Estimates, from a fitted model

For each compound: ML-estimated linear thermal expansion coefficient [10⁻⁶/K]; ML-estimated volume per atom [Å³]; ML-estimated hardness [GPa]
Ti3Si0.34Ge0.66C2 [P63/mmc]: 9, 12.2, 3.2
Co3In [Pm-3n]: 14, 13.2, 3.4
MgTa2C: 7.2, 15.0, 5.2